Surrogate-model predictions

| Formula | Method | Remark | Work of interfacial separation [J m⁻²] |
|---|---|---|---|
| rhombohedral CaCN2(01-12)/cubic InSb(110) interface | ML-predicted r²SCAN+rVV10 | - | 0.32 |
| cubic CoSi2(111)/rhombohedral AlF3(0001) interface | ML-predicted r²SCAN+rVV10 | this method failed a lab check: work of separation | 0.51 |
| cubic V3Sb(110)/cubic LaPd3(110) interface | ML-predicted r²SCAN+rVV10 | - | 4.1 |
| I4/mmm Y2BiO2(101) on F-43m GaAs(111)B | ML-predicted r²SCAN+rVV10 | this method failed a lab check: work of separation | 1.42 |